Learned estimates of DFT results for possibly hypothetical materials:

1. Cs$_4$Ba$_7$Te$_8$Se [Immm, No. 71]: ML-r²SCAN+rVV10 shifted to the HSE06 gap direct absorption at 589 nm 0.0 per μm
2. ScCr$_7$As$_8$S$_{24}$ [Cm, No. 8]: ML-r²SCAN+rVV10 shifted to the HSE06 gap direct absorption at 589 nm 4.1 per μm
3. C$_6$Cl$_{12}$F$_6$N$_2$OSi [P2$_1$, No. 4]: ML-r²SCAN+rVV10 shifted to the HSE06 gap direct absorption at 589 nm 0.0 per μm
4. lithium calcium copper nitride Li$_3$CaCuN$_2$ [Imma, No. 74]: ML-r²SCAN shifted to the HSE06 gap direct absorption at 589 nm 8.7 per μm
5. Cd2Al2Se4S [P-3m1]: ML-r²SCAN+rVV10 shifted to the HSE06 gap direct absorption at 589 nm 0.1 per μm
6. potassium strontium scandium chloride KSrScCl$_6$ [P-31c, No. 163]: ML-r²SCAN+rVV10 shifted to the HSE06 gap direct absorption at 589 nm 0.0 per μm
7. RbLiN$_2$H$_4$S$_2$O$_6$ [P-1, No. 2]: ML-r²SCAN shifted to the HSE06 gap direct absorption at 589 nm 0.0 per μm
8. BaAg2GeTe3Se [Cm]: ML-r²SCAN+rVV10 shifted to the HSE06 gap direct absorption at 589 nm 11.4 per μm
9. lithium cobalt tantalum oxide Li$_4$CoTa$_3$O$_8$ [C2/m, No. 12]: ML-r²SCAN+U shifted to the HSE06 gap direct absorption at 589 nm 1.5 per μm
10. bismuth gallium oxide Bi$_3$Ga$_5$O$_{12}$ [Ia-3d, No. 230]: ML-r²SCAN shifted to the HSE06 gap+SOC direct absorption at 589 nm 0.0 per μm
11. C$_{10}$H$_{10}$PbBr$_2$As$_2$S$_2$ [C2/c, No. 15]: ML-r²SCAN+rVV10 shifted to the HSE06 gap direct absorption at 589 nm 0.0 per μm
12. Sr$_2$InClO$_3$ [P4/nmm, No. 129]: ML-r²SCAN+rVV10 shifted to the HSE06 gap direct absorption at 589 nm 0.0 per μm